Estimated by a model fitted to DFT

alpha-Al2O3, As on the Al site neighboring Li on the Al site by estimated hybrid DFT (HSE06) => binding energy of the complex for As_Al^2+ + Li_Al^- ⇌ (As_Al-Li_Al)^+ (positive = bound) 1.34 eV
molybdenite (MoS2) (space group P6_3/mmc), N on the S site neighboring an interstitial Mn atom by ML-predicted hybrid DFT (HSE06) => binding energy of the complex for N_S^- + Mn_i^+ ⇌ (N_S-Mn_i)^0 (positive = bound) 1.13 eV
CuAu-I ordered InGaAs2 (space group P-4m2), Si on the In site neighboring an interstitial C atom, ordered alloy structure by estimated hybrid DFT (HSE06) => binding energy of the complex for p-type limit, EF = Ev (positive = bound) 0.13 eV
ceria (CeO2), B on the Ce site neighboring K on the Ce site by estimated hybrid DFT (HSE06) => binding energy of the complex for B_Ce^- + K_Ce^3- ⇌ (B_Ce-K_Ce)^4- (positive = bound) 0.47 eV
GaAs, Be on the Ga site neighboring Ca on the Ga site by surrogate hybrid DFT (HSE06) => binding energy of the complex for Be_Ga^- + Ca_Ga^- + h⁺ ⇌ (Be_Ga-Ca_Ga)^- (positive = bound) 0.1 eV
wurtzite GaN (space group P63mc), Nb on Ga's site next to interstitial Li by ML-predicted hybrid DFT (HSE06) => binding energy of the complex for Nb_Ga^0 + Li_i^+ ⇌ (Nb_Ga-Li_i)^+ (positive = bound) 0.27 eV
4H-SiC, Sn on the Si site neighboring an interstitial Cu atom by surrogate hybrid DFT (HSE06) => binding energy of the complex for neutral pair from neutral constituents (positive = bound) 0.12 eV
β-Ga2O3 (space group C2/m), Li on the Ga site neighboring an interstitial Be atom by ML-estimated hybrid DFT (HSE06) => binding energy of the complex for Li_Ga^2- + Be_i^2+ ⇌ (Li_Ga-Be_i)^0 (positive = bound) 2.89 eV
tetragonal SrTiO3 (space group I4/mcm), La on Sr's site next to Re on Sr's site by ML-hybrid DFT (HSE06) => binding energy of the complex for La_Sr^+ + Re_Sr^2+ ⇌ (La_Sr-Re_Sr)^3+ (positive = bound) -0.07 eV
monoclinic ZrO2 (space group P21/c), Cu on Zr's site next to Ti on Zr's site by ML-predicted hybrid DFT (HSE06) => binding energy of the complex for Cu_Zr^+ + Ti_Zr^+ ⇌ (Cu_Zr-Ti_Zr)^2+ (positive = bound) 0.25 eV
2H-WSe2 (space group P6_3/mmc), Fe on the W site neighboring Li on the W site by ML-predicted hybrid DFT (HSE06) => binding energy of the complex for Fe_W^0 + Li_W^- ⇌ (Fe_W-Li_W)^- (positive = bound) 0.57 eV
Si, substitutional P dopant neighboring an interstitial C atom by surrogate hybrid DFT (HSE06) => binding energy of the complex for n-type limit, EF = Ec (positive = bound) 1.11 eV
Ge, interstitial F atom neighboring an interstitial Na atom by ML-estimated hybrid DFT (HSE06) => binding energy of the complex for EF = Ev + Eg/2 (positive = bound) 0.53 eV
AlN, Mn on the Al site neighboring P on the Al site by ML-predicted hybrid DFT (HSE06) => binding energy of the complex for neutral pair from neutral constituents (positive = bound) 2.31 eV
monoclinic HfZrO4 (space group Pc), Ti on the Zr site neighboring an interstitial Be atom, ordered alloy structure by ML-estimated hybrid DFT (HSE06) => binding energy of the complex for Ti_Zr^- + Be_i^2+ ⇌ (Ti_Zr-Be_i)^+ (positive = bound) 0.95 eV
orthorhombic HfO2 (space group Pca2_1), Se on the O site neighboring Ti on the Hf site by ML-estimated hybrid DFT (HSE06) => binding energy of the complex for Se_O^0 + Ti_Hf^0 ⇌ (Se_O-Ti_Hf)^0 (positive = bound) 0.79 eV
low quartz (SiO2), P on the Si site neighboring an interstitial K atom by surrogate hybrid DFT (HSE06) => binding energy of the complex for p-type limit, EF = Ev (positive = bound) -1.16 eV
cubic BN, S on the N site neighboring an interstitial Mn atom by ML-hybrid DFT (HSE06) => binding energy of the complex for S_N^+ + Mn_i^- ⇌ (S_N-Mn_i)^0 (positive = bound) 1.3 eV
2H-WS2 (space group P6_3/mmc), Ge on the W site neighboring an interstitial H atom by ML-estimated hybrid DFT (HSE06) => binding energy of the complex for neutral pair from neutral constituents (positive = bound) 1.78 eV
monoclinic InGaZnO4 (space group P2/m), Hf on the Zn site neighboring the Ga self-interstitial, ordered alloy structure by ML-hybrid DFT (HSE06) => binding energy of the complex for Hf_Zn^2+ + Ga_i^+ ⇌ (Hf_Zn-Ga_i)^3+ (positive = bound) -0.63 eV
ZnO, As on the O site neighboring Ge on the Zn site by ML-estimated hybrid DFT (HSE06) => binding energy of the complex for As_O^- + Ge_Zn^2+ ⇌ (As_O-Ge_Zn)^+ (positive = bound) 1.79 eV
bromellite (BeO), N on the O site neighboring W on the Be site by ML-hybrid DFT (HSE06) => binding energy of the complex for N_O^- + W_Be^0 ⇌ (N_O-W_Be)^- (positive = bound) 0.85 eV
zircon-type HfSiO4, Mn on the Si site neighboring Sc on the Si site by surrogate hybrid DFT (HSE06) => binding energy of the complex for Mn_Si^- + Sc_Si^- ⇌ (Mn_Si-Sc_Si)^2- (positive = bound) -0.17 eV
zinc-blende ZnS (space group F-43m), As on Zn's site next to Ga on Zn's site by estimated hybrid DFT (HSE06) => binding energy of the complex for EF = Ev + Eg/2 (positive = bound) -0.25 eV
InP, Ga on the In site neighboring an interstitial Cu atom by ML-estimated hybrid DFT (HSE06) => binding energy of the complex for neutral pair from neutral constituents (positive = bound) 0.08 eV
anatase TiO2 (space group I4_1/amd), Ti-site vacancy neighboring the O self-interstitial by estimated hybrid DFT (HSE06) => binding energy of the complex for V_Ti^0 + O_i^0 ⇌ (V_Ti-O_i)^0 (positive = bound) 1.41 eV
c-In2O3, Se on the O site neighboring Sn on the In site by surrogate hybrid DFT (HSE06) => binding energy of the complex for EF = Ev + Eg/2 (positive = bound) -0.03 eV
cubic Y2O3 (space group Ia-3), F on the O site neighboring Mo on the Y site by surrogate hybrid DFT (HSE06) => binding energy of the complex for n-type limit, EF = Ec (positive = bound) 0.52 eV
hexagonal La2O3 (space group P-3m1), Ba on La's site next to Nb on La's site by surrogate hybrid DFT (HSE06) => binding energy of the complex for neutral pair from neutral constituents (positive = bound) 3.62 eV